Learned estimates of DFT results for materials that may not exist:

tetragonal MgAg2TlSe4 in I-42m, #121 was studied in ML-r²SCAN, where its imaginary part of the interband dielectric function at 1.25 eV equals 3.5. orthorhombic Y2NiHf in Amm2, #38 was studied in ML-r²SCAN, where its imaginary part of the interband dielectric function at 1.25 eV equals 29. orthorhombic HfMg4Sc2Co2W2 in Cmcm, #63 was studied in ML-r²SCAN, where its imaginary part of the interband dielectric function at 1.25 eV equals 34. Within ML-r²SCAN, triclinic Ba2Ag5Mg5 in P-1, #2 is found to have an imaginary part of the interband dielectric function at 1.25 eV of 26. orthorhombic Sc4Si2N in Immm, #71 was studied in ML-r²SCAN, where its imaginary part of the interband dielectric function at 1.25 eV equals 17. Within ML-r²SCAN, monoclinic SrPdO(PO4) in C2/c, #15 is found to have an imaginary part of the interband dielectric function at 1.25 eV of 1.6. monoclinic Nb3Sn8Se7S4 in Pc, #7 was studied in ML-r2SCAN+rVV10, where its imaginary part of the interband dielectric function at 1.25 eV equals 11. Within ML-r²SCAN, monoclinic MnCoPt in Cm, #8 is found to have an imaginary part of the interband dielectric function at 1.25 eV of 34. hexagonal HfRuBi in P-62m, #189 was studied in ML-r²SCAN, where its imaginary part of the interband dielectric function at 1.25 eV equals 19. Within ML-r²SCAN, cubic LaMg4Ni in F-43m, #216 is found to have an imaginary part of the interband dielectric function at 1.25 eV of 36. Within ML-r²SCAN, Ta3ZnMo7W in R-3m is found to have an imaginary part of the interband dielectric function at 1.25 eV of 46. Pd2PtCu4 in P-1 was studied in ML-r²SCAN, where its imaginary part of the interband dielectric function at 1.25 eV equals 31. tetragonal MoCrRh4 in P4/mmm, #123 was studied in ML-r²SCAN, where its imaginary part of the interband dielectric function at 1.25 eV equals 59. Within ML-r²SCAN, orthorhombic LaAuGa4 in Pmma, #51 is found to have an imaginary part of the interband dielectric function at 1.25 eV of 45. tetragonal Sr2Ag4Cu3Pt in P-4m2, #115 was studied in ML-r²SCAN, where its imaginary part of the interband dielectric function at 1.25 eV equals 24. Within ML-r²SCAN, NbV4Cr5 in P4/mmm is found to have an imaginary part of the interband dielectric function at 1.25 eV of 15. Within ML-r²SCAN, monoclinic Ca3TaC2N6 in C2/m, #12 is found to have an imaginary part of the interband dielectric function at 1.25 eV of 1.2. Within ML-r²SCAN, monoclinic NbAlIn7W3O in C2/m, #12 is found to have an imaginary part of the interband dielectric function at 1.25 eV of 27. orthorhombic ScZn2Cu2 in Cmmm, #65 was studied in ML-r²SCAN, where its imaginary part of the interband dielectric function at 1.25 eV equals 22. tetragonal ordered Al0.75In0.25Sn3 in I-42d, #122 was studied in ML-r2SCAN+rVV10, where its imaginary part of the interband dielectric function at 1.25 eV equals 51. cubic Cu3Al4 in Ia-3d, #230 was studied in ML-r²SCAN, where its imaginary part of the interband dielectric function at 1.25 eV equals 40. Within ML-r2SCAN+rVV10, rhombohedral Ra8Cu2PRh3F2 in R3m, #160 is found to have an imaginary part of the interband dielectric function at 1.25 eV of 10. Within ML-r²SCAN, VSiAs in P4/nmm is found to have an imaginary part of the interband dielectric function at 1.25 eV of 14. tetragonal HfMg9Sn2 in P4/mmm, #123 was studied in ML-r²SCAN, where its imaginary part of the interband dielectric function at 1.25 eV equals 41.